| crystal | symmetry | theory | Fermi velocity vF (rms) [×10⁵ m/s] |
|---|---|---|---|
| monoclinic Ba₃Pt₂Sb₄ | C2/m | ML-r2SCAN+rVV10 | 4.07 |
| orthorhombic Ca₈InMn₂ | Immm | ML-DFT (r2SCAN) | 2.62 |